None of the values below was calculated or measured; each is a machine-learned estimate of what the named method would yield. Some random noise has been added.

For NiAl(110) on rutile-type MgF2(110) with 11.4 atoms/nm² of O trapped beneath the film (remark: this method failed a lab check: a work of adhesion's change between two substrates), ML-predicted r2SCAN+rVV10 gives the relaxed work of separation as 0.6 J/m2.
[ML-predicted HSE06] The neutral-state binding energy for Hf substituting for La next to Cu at an interstitial site in LaAlO3 (R-3c) is 2.20 eV.
The predicted relaxed film-substrate work of separation for an overlayer of Rh(111) on In2O3(0001) (corundum structure) with 1.4e15 atoms/cm² of Si at the buried interface (remark: this method failed a lab check: a work of adhesion's change between two substrates), using ML-predicted r2SCAN+rVV10, is 1.87 J/m².
Property: impurity-modified work of separation; system: Li2CO3(001) (zabuyelite structure) covered first with a sheet density of 9.7e14 O atoms per cm² and then with Rh(111) (remark: not checked against measurements); ML-predicted r2SCAN value: 0.1 J/m2.
Evaluating the segregation energy for one H atom in an interstitial position at the interface of Mo (bcc) on Si(001) (remark: an idealized interface) with ML-predicted r2SCAN gives about -1.29 eV.
